Rough figures, taken from calculations and perturbed at random

| crystal | system | theory | remark | binding energy of the complex for B_{Al}⁺¹ + C_{N}⁺¹ + h⁺ -> (B_{Al}-C_{N})⁺³ (energy released on pairing) [eV] |
|---|---|---|---|---|
| aluminum nitride (AlN) | C_{N}–B_{Al} pair | approximate hybrid DFT (HSE06) | B_Al–C_N(+3) has rearranged away from the named sites | 2.31 |